Rough figures, taken from calculations and perturbed at random

wurtzite beryllium monoxide (space group P63mc, No. 186), interstitial copper (Cu_i) diffusion, 1+ charge state | approximate HSE | migration energy for two-dimensional diffusion in the (0 0 1) plane: 0.46 eV